Surrogate-model predictions for possibly hypothetical materials (not calculations)

[ML-r2SCAN+rVV10] CsBa2BiI2 (#164): hole mass = 1.69 m0